LaNb3O9 (space group Pnma), O_i center, at the chemical potential limit most favorable to the defect
functional: ML-r2SCAN with HSE06 band edges
remark: further charges may be stable
energy of formation for net charge +2 with the electron chemical potential at the VBM: -0.10 eV

YH2 (111) [Fm-3m]/InI (010) [Cmcm] contact
functional: ML-r2SCAN+rVV10 with HSE06 band edges
remark: this method failed a lab check
E_F − E_v at the interface: 1.32 eV

Cu6InSb (space group P-6m2)
functional: ML-DFT (r2SCAN)
largest intraband plasma frequency: 6.79 eV

AgAlCl4 (space group Pna21), at 300 K
functional: ML-r2SCAN+rVV10
κ_L along c: 0.45 W m-1 K-1

Li2Cr3SbS8 (space group R-3m)
functional: ML-DFT (r2SCAN)
largest frequency gap in the phonon band structure: 1 cm⁻¹

V4Al2N (space group P-3m1)
functional: ML-SCAN
absolute spin polarisation at the Fermi level: 0.8 %

Sr3Zn4Co3Sn2Pd3 (space group I-4m2)
functional: ML-DFT (r2SCAN)
spectral reflectance R(λ) at 650 nm: 61.2 %

Y9Mn3Ge4N2 (space group Pm)
functional: ML-DFT (r2SCAN)
energy of the lowest non-ferromagnetic order relative to the ferromagnetic state: -73 meV per magnetic atom

Cs2EuBr2Cl2 (space group I4/mmm)
functional: ML-r2SCAN+rVV10
atomic volume: 40.0 Å³/atom

MnNb3Co6S8O6 (space group P6322)
functional: ML-DFT (r2SCAN)
longitudinal wave speed c_L: 5.68 km/s

Ba2GaO3F (space group P4/nmm)
functional: ML-DFT (r2SCAN)
optical reflectivity at photon energies below E_g: 0.096

Sc2Br2Cl (space group C2/m)
functional: ML-r2SCAN+rVV10 shifted to the HSE06 gap
Δn (long-wavelength limit): 0.49